cubic CuMgSn (F-43m) by ML-PBEsol with spin–orbit coupling → room-temperature resistivity 5.8 μΩ-cm
rhombohedral C7Hf8Tl2 (R-3m) by ML-PBEsol → room-temperature resistivity 20.0 μΩ-cm